* glassy Si0.8Ta0.2O1.45N0.433: an ML model of a learned potential dens. 3.54 g cm⁻³
* CaS2O7 [P-1], neutral V_Ca center, μ_Ca at the Ca-rich limit: ML-r²SCAN E_form 12.85 eV
* In2O(PO4) [P-1]: ML-DD-r²SCANH with spin-orbit coupling predicted band gap Eg 4.41 eV
* Mg2ZnGe2O7 [P-421m], N on O's site: ML-HSE06 (remark: further charges may be stable) trap level Et − Ev (0/-) 2.59 eV